Rough figures, taken from calculations and perturbed at random.

Applied to the F_O-V_Ti associate in tetragonal SrTiO3 (remark: sensitive to the host's soft mode; the perfect host can distort, which the reference lacks; the host may rearrange around F_O–v_Ti(+1); F_O–v_Ti can rearrange into a lower defect; the host may rearrange around v_Ti(0); v_Ti can rearrange into a lower defect), approximate r2SCAN gives the binding energy of the complex for (F_O–V_Ti) (q = +1) from F_O (q = +1) + V_Ti (q = 0) (> 0 is attractive) as about 0.7 eV.
As for a MnSi contact on 4H-SiC(000-1) (remark: this method failed its lab check), the Schottky barrier Φp with approximate r2SCAN with HSE06 band edges comes out at 1.66 eV.
We consider Si0.75Ge0.25 on (001) Si with Zn substitution for either Ge or Si at the interface (incorporated dose: 1.69x10^14 at/cm2) (remark: the alloy is an ordered stand-in), for which the approximate r2SCAN E_rel (substitutional, Si atomic layer 3, main interface site = 0) is 0.23 eV.
Approximate HSE06 puts the metastable transition level ε(0/1−) measured down from the CBM for F on O's site next to Y on Zr's site in ZrSiO4 (I41/amd) at 0.94 eV.
If approximate r2SCAN is used for the B_C-Si_C associate in 4H-SiC, the resulting transition level ε(1+/0) measured from the VBM is about 0.32 eV.
We report the approximate r2SCAN 3D migration barrier for Al_i diffusion in cubic CdTe (F-43m, #216, zinc-blende, charge state +1) as 0.91 eV.
For the Si_Zr-O_i associate in m-ZrO2 (remark: some electrons of Si_Zr(-2) may be the host's own), the approximate HSE06 binding energy of the complex for n-type limit, EF = Ec (> 0 is attractive) is 0.20 eV.
With approximate HSE06, the metastable transition level ε(1+/0) measured down from the CBM for the F_O-Ge_Ga associate in monoclinic Ga2O3 is 0.77 eV.
Approximate r2SCAN+rVV10 with HSE06 band edges predicts the valence band lineup (InSe measured from BiI3) for a BiI3/InSe heterobilayer (remark: this method failed a lab check: barrier for holes) to be about 0.35 eV.
